Machine-learning estimates, not calculations

formula; theory; remark; work of separation W_sep [J/m^2]
cubic PdCu3(110) on a trigonal HfS2(0001) substrate; ML-predicted r2SCAN+rVV10; this method failed a lab check: work of separation; 1.23